Properties predicted by machine learning.

When In2RbCsI8 [R-3, no. 148] is calculated with ML-DFT-HSE06, the estimated band gap E_g is 3.46 eV.
We ran ML-r2SCAN+rVV10 with HSE06 band edges on a CsCl-type YAg(100)/cubic PbTiO3(100) Schottky contact (remark: this method failed a lab check) and found that its n-type Schottky barrier height is 0.06 eV.
We ran ML-r2SCAN+rVV10 on a learned potential's paths on V_S migration in InAsS3 [Pnma, no. 62] (ion charge: -2, path: the easiest) and found that its barrier height for migration is 0.82 eV.
When a Cr-site vacancy in K3CrC6N6 [P2_1/c, no. 14] (in the growth that favours it most) is calculated with ML-r2SCAN with HSE06 band edges (remark: further charges may be stable), the midgap formation energy is 4.49 eV.